Output of a DFT surrogate:

Crystal	Symmetry	Case	Theory	Remark	Result
a-Al0.52Hf0.38Si0.1O1.265N0.316	-	-	ML-r²SCAN+rVV10	a learned potential made the glass	modulus of elasticity in tension 157 GPa
(112) InAl2As3 surface	#115	-	ML-r2SCAN meta-GGA	-	specific surface energy 0.75 J m-2
CaY2AlN	#42	-	ML-r2SCAN meta-GGA	-	unscreened plasma frequency 1.02 eV
LiTlCuInS4	#82	substitutional Si on the In site	ML-HSE06 hybrid DFT	further charges may be stable	transition level ε(+/0) measured from the VBM 1.27 eV
Pt3Sn(111)/Ta-terminated tungsten carbide-type TaN(10−11) interface	-	-	ML-r²SCAN+rVV10	this method failed a lab check	work of separation W_sep 4.42 J m-2
TcO3F	#14	-	ML-r²SCAN+rVV10	-	electron band mass 5.8 m₀
KPrS2	R-3m	-	ML-r2SCAN meta-GGA	-	mean κ_lat at room temperature with no phonon–isotope scattering (r2SCAN phonon BTE) 4.0 W m⁻¹ K⁻¹
amorphous P88Y7Zr5 oxynitride with 61% N	-	-	ML-r²SCAN+rVV10	a learned potential made the glass	formation energy -1.50 eV/atom
Cr3InNiSn3O12	#162	-	ML-r2SCAN meta-GGA	-	G 79 GPa
amorphous Co68Ni24B8	-	-	ML-r2SCAN meta-GGA	a learned potential made the glass	dens. 8.71 g/cc
tetragonal PtS(112) covered by rhombohedral Sb(0001)	-	-	ML-r²SCAN+rVV10	this method failed a lab check	work of separation W_sep 1.00 J m-2
Ho(OH)2Cl	P21/m	(10-1) surface	ML-r2SCAN meta-GGA	-	specific surface energy 0.49 J m-2
Cu2As on InGaAs2(001)	-	-	ML-r2SCAN meta-GGA	-	interface energy 0.50 J m-2
(02-21) AgSbO2 surface	#166	-	an ML model of the study of adsorption in HSE06 (starting from r²SCAN's structures)	-	HSE06 adsorption energy of CO -0.24 eV
amorphous 65.8SiO2·24.8La2O3·9.4Al2O3	-	-	ML-HSE06 hybrid DFT	a learned potential made the glass	predicted energy gap including band tails 5.74 eV
Zn(0001)/Si-terminated Mo5Si3(110) interface	-	-	ML-r²SCAN+rVV10	this method failed a lab check	work of separation W_sep 1.70 J m-2
AcGe2	#65	-	ML-r2SCAN meta-GGA	-	predicted Eg 0.00 eV
Ga2Ti5O3	P3m1	(11-20) surface	ML-r2SCAN meta-GGA	-	specific surface energy 1.56 J m-2
O in the Pd matrix (T = 450 K)	-	-	ML-r2SCAN meta-GGA	-	ΔG_seg (bulk → GB) -0.60 eV
(102) Ni9GaAs2 surface	#123	-	ML-RPBE	-	hydrogen adsorption energy calculated with the RPBE functional -0.74 eV
LaYbYCu2	#160	-	ML-r2SCAN meta-GGA	-	unscreened plasma frequency 2.70 eV
a-Si0.94Ca0.06O1.225N0.476	-	-	ML-r²SCAN+rVV10	a learned potential made the glass	formation energy -2.37 eV/atom
Sc2Os3Si	P-43m	-	ML-r2SCAN meta-GGA	-	G 65 GPa
Imm2 SrSi6N8(100) on Cmcm La3TaO7(001)	-	-	ML-r²SCAN+rVV10	this method failed a lab check	work of separation W_sep 2.47 J m-2